Read every value below as a machine-learned estimate of what the stated method would give, not as a calculation or measurement. Some random noise has been added.

Estimated HSE06 | Be occupying one Mo site directly beside a single Ti adatom in monolayer MoS2 | binding energy (cost of moving the two defects far apart, all species neutral) | 4.8 eV
The estimated HSE06 result for the neutral-state binding energy of zinc-blende InP containing the V_In defect and the Pd interstitial as nearest neighbours is 3.0 eV.
Based on estimated HSE06, the pair binding energy for the nearest-neighbour configuration of substitutional As on the O site and a single Na interstitial in Al2O3 (C2/m) (remark: all defects neutral) is estimated at 3.6 eV.
The estimated HSE06 data give the binding energy (cost of moving the two defects far apart, all species neutral) for a pair of adjacent defects in bixbyite Sc2O3 comprising one Ta atom in an interstitial position and a single Al interstitial as 0.35 eV.
The estimated HSE06 data give the neutral complex binding energy for Nb substituting for In immediately neighbouring a single In vacancy in InGaZnO4 (P2/m) as about 4.13 eV.
Within the estimated HSE06 approximation, the binding energy (neutral pair relative to its separate neutral parts, positive if bound) for a single P atom replacing C and Mo at an interstitial site in adjacent positions in the 4H-SiC lattice takes the value 1.4 eV.
Q: What is the estimated HSE06 defect binding energy (pair and separate parts all uncharged, positive means bound) for a complex of an interstitial Zr atom and Sb at a site normally held by O at nearest-neighbour separation in CeO2? A: 1.7 eV.
As for the defect formed when an empty Y lattice site captures the B interstitial in Y2O3, the neutral-pair binding energy with estimated HSE06 comes out at about 8.7 eV.
For substitutional Co on the Ga site directly beside a single Cr interstitial in zinc-blende GaSb, we find the estimated HSE06 neutral-pair binding energy to be 1.6 eV.
For the binding energy (drop in energy from two distant neutral defects to one neutral pair) of an extra Fe atom on the monolayer and a single S vacancy side by side in monolayer MoS2, estimated HSE06 yields 2.3 eV.
With exchange and correlation described by estimated HSE06, the pair stabilization energy (energy saved by combining two neutral defects into a neutral complex) for an interstitial Sc atom adjacent to one Ta atom in an interstitial position in monoclinic ZrO2 is -0.9 eV.
